Values estimated by a neural network for materials that may not exist (not calculations).

We ran ML-DFT (r2SCAN) on amorphous Si40Ta40Y20 oxide (remark: a learned potential made the glass) and found that its energy of formation per atom is -3.10 eV/atom. When amorphous As39Ge19Si10Te28Se4 is calculated with ML-r²SCAN+D3 (remark: a learned potential made the glass), the energy of formation per atom is 0.06 eV/atom. When melt-quenched amorphous Ge21Te79 is calculated with ML-r²SCAN+D3 (remark: a learned potential made the glass), the energy of formation per atom is 0.08 eV/atom. We ran ML-r²SCAN+D3 on melt-quenched amorphous Te15Sb9Se67S9 (remark: a learned potential made the glass) and found that its energy of formation per atom is 0.04 eV/atom. When melt-quenched amorphous As22Sb24Ge13Se28Te13 is calculated with ML-r²SCAN+D3 (remark: a learned potential made the glass), the energy of formation per atom is -0.02 eV/atom. We ran ML-DFT (r2SCAN) on melt-quenched amorphous 78SiO2–12.2La2O3–9.8Y2O3 (mol%) (remark: a learned potential made the glass) and found that its energy of formation per atom is -3.23 eV/atom. We ran ML-DFT (r2SCAN) on melt-quenched amorphous Si0.55Al0.27Y0.18O1.101N0.45 (remark: a learned potential made the glass) and found that its energy of formation per atom is -2.53 eV/atom. We ran ML-r²SCAN+D3 on melt-quenched amorphous Ge21Si7S72 (remark: a learned potential made the glass) and found that its energy of formation per atom is -0.30 eV/atom. We ran ML-DFT (r2SCAN) on melt-quenched amorphous 40.6La2O3–43.8SiO2–15.6Y2O3 (mol%) (remark: a learned potential made the glass) and found that its energy of formation per atom is -3.47 eV/atom. We ran ML-DFT (r2SCAN) on amorphous Al61Sb39 oxide (remark: a learned potential made the glass) and found that its energy of formation per atom is -2.54 eV/atom. When melt-quenched amorphous Ge40Ga31S26Se3 is calculated with ML-r²SCAN+D3 (remark: a learned potential made the glass), the energy of formation per atom is -0.31 eV/atom. We ran ML-r²SCAN+D3 on melt-quenched amorphous As25Ge31Se31Sb13 (remark: a learned potential made the glass) and found that its energy of formation per atom is -0.02 eV/atom. We ran ML-DFT (r2SCAN) on melt-quenched amorphous Y0.49Si0.41Sc0.1O1.348N0.238 (remark: a learned potential made the glass) and found that its energy of formation per atom is -3.15 eV/atom. When melt-quenched amorphous Ge23Te16S61 is calculated with ML-r²SCAN+D3 (remark: a learned potential made the glass), the energy of formation per atom is -0.17 eV/atom. When melt-quenched amorphous Ge23Te6Se71 is calculated with ML-r²SCAN+D3 (remark: a learned potential made the glass), the energy of formation per atom is -0.11 eV/atom. When amorphous Si58Sc24Y18 oxynitride with 30% N is calculated with ML-DFT (r2SCAN) (remark: a learned potential made the glass), the energy of formation per atom is -2.65 eV/atom.